Estimated by a model fitted to DFT

ML-estimated r2SCAN+rVV10 gives a ditantalum silicide (101)/dimolybdenum carbide (010) junction a work of separation per unit area of 4.87 J m-2.

ML-estimated r2SCAN+rVV10 gives a nickel(111)/aluminum phosphide (111)A junction (remark: this method failed a lab check: work of separation) a work of separation per unit area of 2.93 J m-2.